1. TlNdS2 (space group No. 166), for T = 300 K: ML-r2SCAN+rVV10 median velocity of the phonons responsible for heat conduction 1.80 km/s
2. GdAl(BO3)2 (space group No. 5), for T = 300 K: ML-r²SCAN median velocity of the phonons responsible for heat conduction 3.13 km/s
3. NH4MnPO4·H2O (space group No. 62), for T = 300 K: ML-r2SCAN+U median velocity of the phonons responsible for heat conduction 2.74 km/s
4. GdSb3O9 (space group No. 12), for T = 300 K: ML-r²SCAN median velocity of the phonons responsible for heat conduction 3.12 km/s
5. CaRuWO6 (space group No. 8), for T = 300 K: ML-r²SCAN median velocity of the phonons responsible for heat conduction 2.78 km/s
6. Y4GaN5 (space group No. 63), for T = 300 K: ML-r²SCAN median velocity of the phonons responsible for heat conduction 3.50 km/s
7. caesium magnesium chloride (CsMgCl3) (space group No. 166), for T = 300 K: ML-r2SCAN+U+rVV10 median velocity of the phonons responsible for heat conduction 1.96 km/s
8. MgCrCl4 (space group P1), at 300 K: ML-r2SCAN+U+rVV10 median velocity of the phonons responsible for heat conduction 2.20 km/s
9. CaGeCrO6 (space group No. 163), for T = 300 K: ML-r²SCAN median velocity of the phonons responsible for heat conduction 3.48 km/s
10. FrCsK8H10 (space group P2), at 300 K: ML-r²SCAN median velocity of the phonons responsible for heat conduction 1.66 km/s
11. ZnAlPS (space group No. 160), for T = 300 K: ML-r²SCAN median velocity of the phonons responsible for heat conduction 3.36 km/s
12. Rb3LiIrO4 (space group C2/c), at 300 K: ML-r²SCAN median velocity of the phonons responsible for heat conduction 1.72 km/s
13. YInOSe (space group R3m), at 300 K: ML-r2SCAN+rVV10 median velocity of the phonons responsible for heat conduction 2.04 km/s
14. Ca2AlSbO6 (space group No. 14), for T = 300 K: ML-r²SCAN median velocity of the phonons responsible for heat conduction 4.24 km/s
15. Hf3BN5 (space group No. 167), for T = 300 K: ML-r²SCAN median velocity of the phonons responsible for heat conduction 2.89 km/s
16. LaCu2O4 (space group No. 15), for T = 300 K: ML-r²SCAN median velocity of the phonons responsible for heat conduction 2.89 km/s
17. Fr3GaS3 (space group No. 14), for T = 300 K: ML-r2SCAN+rVV10 median velocity of the phonons responsible for heat conduction 1.108 km/s
18. CdSnSbP (space group I212121), at 300 K: ML-r2SCAN+rVV10 median velocity of the phonons responsible for heat conduction 1.91 km/s
19. BaAlGeH (space group P3m1), at 300 K: ML-r²SCAN median velocity of the phonons responsible for heat conduction 2.28 km/s
20. AlMoO4 (space group Cmmm), at 300 K: ML-r2SCAN+U median velocity of the phonons responsible for heat conduction 4.65 km/s
21. Ba3Hf2GeO9 (space group No. 164), for T = 300 K: ML-r²SCAN median velocity of the phonons responsible for heat conduction 3.05 km/s
22. USb2Te6 (space group C2/m), at 300 K: ML-r2SCAN+rVV10 median velocity of the phonons responsible for heat conduction 1.30 km/s
23. Zn2VS4 (space group P-1), at 300 K: ML-r²SCAN median velocity of the phonons responsible for heat conduction 2.47 km/s
24. La2ZnS4 (space group No. 227), for T = 300 K: ML-r²SCAN median velocity of the phonons responsible for heat conduction 2.17 km/s
25. Zn4Ge3As3P5 (space group No. 1), for T = 300 K: ML-r2SCAN+rVV10 median velocity of the phonons responsible for heat conduction 2.77 km/s
26. RbAuSe (space group No. 51), for T = 300 K: ML-r2SCAN+rVV10 median velocity of the phonons responsible for heat conduction 1.182 km/s
27. YV4MoS12 (space group No. 146), for T = 300 K: ML-r2SCAN+rVV10 median velocity of the phonons responsible for heat conduction 2.67 km/s
28. LaCeScNbS6 (space group No. 5), for T = 300 K: ML-r²SCAN median velocity of the phonons responsible for heat conduction 2.52 km/s
29. Ca5Ho3O12Cl (space group No. 173), for T = 300 K: ML-r2SCAN+U median velocity of the phonons responsible for heat conduction 2.61 km/s
30. InLuAs2 (space group No. 115), for T = 300 K: ML-r2SCAN+rVV10 median velocity of the phonons responsible for heat conduction 1.83 km/s
31. Ag2GaAlS4 (space group I-4), at 300 K: ML-r2SCAN+rVV10 median velocity of the phonons responsible for heat conduction 1.65 km/s
32. colquiriite-type LiCaFeF6, for T = 300 K: ML-r2SCAN+U median velocity of the phonons responsible for heat conduction 2.92 km/s